| crystal | method | remark | ε(0) |
|---|---|---|---|
| amorphous (Al<sub>2</sub>O<sub>3</sub>)<sub>0.527</sub>(HfO<sub>2</sub>)<sub>0.473</sub> | ML-r²SCAN | a learned potential made the glass | 11.9 |
| amorphous (HfO<sub>2</sub>)<sub>0.66</sub>(TiO<sub>2</sub>)<sub>0.2</sub>(ZrO<sub>2</sub>)<sub>0.14</sub> | ML-r²SCAN | a learned potential made the glass | 21.5 |
| amorphous (HfO<sub>2</sub>)<sub>0.91</sub>(SrO)<sub>0.09</sub> | ML-r²SCAN | a learned potential made the glass | 18.3 |
| amorphous (Y<sub>2</sub>O<sub>3</sub>)<sub>0.326</sub>(ZrO<sub>2</sub>)<sub>0.519</sub>(La<sub>2</sub>O<sub>3</sub>)<sub>0.156</sub> | ML-r²SCAN | a learned potential made the glass | 21.9 |
| amorphous (ZrO<sub>2</sub>)<sub>0.817</sub>(La<sub>2</sub>O<sub>3</sub>)<sub>0.183</sub> | ML-r²SCAN | a learned potential made the glass | 24.4 |
| amorphous (Al<sub>2</sub>O<sub>3</sub>)<sub>0.294</sub>(K<sub>2</sub>O)<sub>0.176</sub>(SiO<sub>2</sub>)<sub>0.265</sub>(HfO<sub>2</sub>)<sub>0.265</sub> | ML-r²SCAN | a learned potential made the glass | 8.2 |
| amorphous Ge52Se30Te18 | ML-r²SCAN | a learned potential made the glass | 25.5 |
| amorphous (SnO<sub>2</sub>)<sub>0.802</sub>(PbO)<sub>0.183</sub>(B<sub>2</sub>O<sub>3</sub>)<sub>0.015</sub> | ML-r²SCAN | a learned potential made the glass | 15.7 |
| amorphous (Al<sub>2</sub>O<sub>3</sub>)<sub>0.398</sub>(P<sub>2</sub>O<sub>5</sub>)<sub>0.164</sub>(GeO<sub>2</sub>)<sub>0.234</sub>(TeO<sub>2</sub>)<sub>0.203</sub> | ML-r²SCAN | a learned potential made the glass | 7.43 |
| amorphous (TiO<sub>2</sub>)<sub>0.71</sub>(ZrO<sub>2</sub>)<sub>0.23</sub>(SiO<sub>2</sub>)<sub>0.06</sub> | ML-r²SCAN | a learned potential made the glass | 26.4 |
| amorphous (HfO<sub>2</sub>)<sub>0.77</sub>(SrO)<sub>0.16</sub>(MgO)<sub>0.07</sub> | ML-r²SCAN | a learned potential made the glass | 17.3 |
| a-Ta₁₄.₇Ge₇.₂Si₅.₅Ba₅.₂O₆₇.₄ | ML-r²SCAN | a learned potential made the glass | 11.9 |
| amorphous (In<sub>2</sub>O<sub>3</sub>)<sub>0.667</sub>(TiO<sub>2</sub>)<sub>0.333</sub> | ML-r²SCAN | a learned potential made the glass | 18.6 |
| amorphous Mo76Pb17B7 oxynitride with 62% N | ML-r²SCAN | a learned potential made the glass | 23.1 |
| amorphous Sb60Si6Te20S14 | ML-r²SCAN | a learned potential made the glass | 36.3 |
| amorphous Sn<sub>6</sub>Ge<sub>16</sub>Sb<sub>21</sub>Se<sub>57</sub> | ML-r²SCAN | a learned potential made the glass | 22.7 |
| amorphous Hf69Ba22Zr5Si4 oxide | ML-r²SCAN | a learned potential made the glass | 16.5 |
| amorphous (Y<sub>2</sub>O<sub>3</sub>)<sub>0.57</sub>(La<sub>2</sub>O<sub>3</sub>)<sub>0.43</sub> | ML-r²SCAN | a learned potential made the glass | 21.6 |
| amorphous Al81Ca19 oxide | ML-r²SCAN | a learned potential made the glass | 9.2 |
| amorphous (SiO<sub>2</sub>)<sub>0.754</sub>(BaO)<sub>0.199</sub>(B<sub>2</sub>O<sub>3</sub>)<sub>0.047</sub> | ML-r²SCAN | a learned potential made the glass | 6.22 |
| amorphous Ga54Al26Zr20 oxide | ML-r²SCAN | a learned potential made the glass | 12.8 |
| amorphous K<sub>60</sub>Ta<sub>11</sub>C<sub>12</sub>H<sub>17</sub> (1.729 g/cm3) | ML-r²SCAN | a learned potential made the glass | 10.6 |
| amorphous (Ga<sub>2</sub>O<sub>3</sub>)<sub>0.579</sub>(B<sub>2</sub>O<sub>3</sub>)<sub>0.175</sub>(ZnO)<sub>0.246</sub> | ML-r²SCAN | a learned potential made the glass | 10.0 |
| amorphous (P<sub>2</sub>O<sub>5</sub>)<sub>0.538</sub>(SiO<sub>2</sub>)<sub>0.462</sub> | ML-r²SCAN | a learned potential made the glass | 4.65 |